Machine-learning estimates, not calculations

Ti(0001) bonded to NaF(110) / estimated r2SCAN+rVV10 (remark: this method failed a lab check: a work of adhesion's change between two substrates) / work of interfacial separation per unit area: 1.4 J m⁻²
tetragonal Sn(101) with a cubic LaSn₃(100) overlayer / estimated r2SCAN+rVV10 / interface separation energy: 1.4 J m⁻²
marcasite-type NiSb₂(101) with a tetragonal Ni₃P(100) overlayer / estimated r2SCAN+rVV10 / interface separation energy: 2.2 J m⁻²
orthorhombic BiTi₈O₇(010) with a C11b TaNi₂(001) overlayer / estimated r2SCAN+rVV10 / interface separation energy: 2.9 J m⁻²
trigonal BaMg₂P₂(0001) with an orthorhombic Pd₃Te₂(010) overlayer / estimated r2SCAN+rVV10 (remark: this method failed a lab check: work of separation) / interface separation energy: 1.7 J m⁻²
body-centered cubic Nb(100) with a hexagonal MoP(101̄0) overlayer / estimated r2SCAN+rVV10 / interface separation energy: 4.7 J m⁻²
tetragonal Hf₅Te₄(110) with a hexagonal Ru(101̄0) overlayer / estimated r2SCAN+rVV10 / interface separation energy: 2.7 J m⁻²
tetragonal Cu₂CdSiTe₄(001) with a hexagonal TaS₂(0001) overlayer / estimated r2SCAN+rVV10 (remark: this method failed a lab check: work of separation) / interface separation energy: 0.5 J m⁻²
Fm-3m CoSi2(111) on R-3m RbTbS2(10-14) / estimated r2SCAN+rVV10 (remark: this method failed a lab check: work of separation) / interface separation energy: 0.8 J m⁻²
Pd(111) bonded to Ti-terminated Ti₅Si₃(101̄1) / estimated r2SCAN+rVV10 (remark: this method has passed no lab check, and failed one on pairs that react) / work of interfacial separation per unit area: 4.6 J m⁻²
hexagonal Ru₇B₃(101̄0) with a cubic PdCu₃(111) overlayer / estimated r2SCAN+rVV10 / interface separation energy: 3.8 J m⁻²
I-42d CuAlTe2(001) on Pm-3m RbMnF3(100) / estimated r2SCAN+rVV10 / interface separation energy: 0.5 J m⁻²
hexagonal La(0001) with a tetragonal Pt₃Ge(211) overlayer / estimated r2SCAN+rVV10 / interface separation energy: 4 J m⁻²
face-centered cubic Th(100) with a cubic PrH₂(111) overlayer / estimated r2SCAN+rVV10 / interface separation energy: 1.6 J m⁻²
Pt₃Sn(111) bonded to PdCoO₂(011̄2) / estimated r2SCAN+rVV10 (remark: this method has passed no lab check, and failed one on pairs that react) / work of interfacial separation per unit area: 1.8 J m⁻²
Cmc21 K2Se3(010) on Fm-3m BaSe(100) / estimated r2SCAN+rVV10 / interface separation energy: 0.4 J m⁻²
tetragonal TiSb₂(110) with a tetragonal VNi₃(112) overlayer / estimated r2SCAN+rVV10 / interface separation energy: 3.1 J m⁻²
trigonal CaZn₂As₂(0001) with a tetragonal TiAlN₂(001) [rock salt (100)] overlayer / estimated r2SCAN+rVV10 (remark: this method failed a lab check: work of separation) / interface separation energy: 1.2 J m⁻²
cubic ScPt₃(100) with a hexagonal TaS₂(0001) overlayer / estimated r2SCAN+rVV10 / interface separation energy: 2.3 J m⁻²
Al(001) on WSi2(110) (molybdenum disilicide structure) / estimated r2SCAN+rVV10 (remark: this method has passed no lab check, and failed one on pairs that react) / work of interfacial separation per unit area: 2.7 J m⁻²
B2 TlCl(110) with a rhombohedral BiFeO₃(112̄0) overlayer / estimated r2SCAN+rVV10 / interface separation energy: 0.8 J m⁻²
Cmcm ScSi(001) on P-3m1 PtSe2(0001) / estimated r2SCAN+rVV10 / interface separation energy: 1 J m⁻²
tetragonal Ca₄Sb₂O(001) with a TaN(101̄1) [P6̄2m] overlayer / estimated r2SCAN+rVV10 (remark: this method failed a lab check: work of separation) / interface separation energy: 1.4 J m⁻²
face-centered cubic Au(100) with a tetragonal ZrAl₃(001) overlayer / estimated r2SCAN+rVV10 / interface separation energy: 3.5 J m⁻²